About these data: all values are estimated by a machine-learned model of the named method and are neither calculated nor measured. Some random noise has been added.

Within the surrogate r2SCAN+rVV10 approximation, the relaxed work of separation (cost per unit area of detaching the film, with the impurity on the more favourable face) for the Rh(001)/baddeleyite-type HfO2(-111) interface after the addition of Si impurities at 6.9e14 cm⁻² (remark: this method failed a lab check: a work of adhesion's change between two substrates) takes the value about 1.49 J/m2.
In this work, the binding energy (energy released when two neutral defects form a neutral pair) for the nearest-neighbour configuration of a single Cl atom replacing S and a single Ni adatom in monolayer WS2 at the surrogate HSE06 level is about 1.8 eV.
The short answer is that the surrogate HSE06 binding energy (separated minus paired, all defects neutral) for interstitial Pt paired with Hf occupying one Si site at nearest-neighbour distance in SiGe, ordered as zinc blende (the real alloy is random) is about 1.5 eV.
The value we adopt for the surrogate r2SCAN segregation energy (dopant energy at the best interface site minus that inside the semiconductor) of the N_Si substitutional defect at the interface of Yb (fcc) on Si(001) (remark: an idealized interface) is about -2.62 eV.
Surrogate r2SCAN | P substituting for Si located at the Si3Ge(001)/amorphous Al2O3 boundary (remark: an idealized interface; a learned potential made the glass) | interfacial segregation energy | -0.7 eV
Based on surrogate HSE06, the binding energy (drop in energy from two distant neutral defects to one neutral pair) for the nearest-neighbour pair of the La-on-W substitution and an adsorbed Co atom in monolayer WS2 is estimated at 2.02 eV.
Evaluating the bulk-to-interface segregation energy for the Ni interstitial at the interface that Ge(001) forms with amorphous TiO2 (remark: an idealized interface; a learned potential made the glass) with surrogate r2SCAN gives -0.6 eV.
The table lists the surrogate HSE06 complex binding energy (sum of the two neutral formation energies minus that of the neutral pair) for a complex of the In_Si substitutional defect and interstitial Pt at nearest-neighbour separation in 3C-SiC as 2.2 eV.
The table lists the surrogate HSE06 binding energy (separated minus paired, all defects neutral) for the nearest-neighbour pair of one Ru atom in an interstitial position and the H interstitial in rutile TiO2 as about -0.12 eV.
For the Sn-on-Ga substitution and the W-on-In substitution side by side in In0.5Ga0.5As, with In and Ga in alternate (001) planes (the real alloy is mostly random), the surrogate HSE06 binding energy (neutral pair relative to its separate neutral parts, positive if bound) is 0.49 eV.
Our surrogate r2SCAN estimate of the segregation energy (negative when the best interface site is more stable than a site inside the semiconductor) for As on a host lattice site at the interface that SiGe(001) forms with HfGe (FeB type) (remark: an idealized interface) is -1.24 eV.
Modelling an extra Ni atom between lattice sites as a nearest neighbour of the Nb_Si substitutional defect in Si (Fd-3m) with surrogate HSE06, one finds that the neutral complex binding energy is about 0.7 eV.
Surrogate r2SCAN segregation energy per dopant atom for substitutional C at the interface between amorphous TiZrO4 and Ge(001) (remark: an idealized interface; a learned potential made the glass): -1.1 eV.
In this work, the best-site segregation energy for a single Mo interstitial at the YZn/Si(110) interface (remark: an idealized interface) at the surrogate r2SCAN level is about -2.6 eV.
System: the 1NN complex of Bi at a site normally held by N with the As-on-Al substitution in wurtzite AlN (remark: all defects neutral); functional: surrogate HSE06; pairwise binding energy: 1.2 eV.
For a film of Co(0001) on spinel-type MgGa2O4(001) with Mn impurities at 7.9e14 cm⁻² at the interface (remark: not checked against measurements), the relaxed adhesion energy (work per area to split the interface, minimized over which surface keeps the impurity) at the surrogate r2SCAN level of theory is 1.9 J/m2.
Modelling Cu occupying one Si site and a single Ru atom replacing Si side by side in SiGe with surrogate HSE06, one finds that the neutral-state binding energy is 0.5 eV.
For reference, the surrogate HSE06 incremental interstitial binding energy for an interstitial N atom held at the dopant-decorated vacancy Si2V in germanium (remark: all defects neutral) is 4.0 eV.
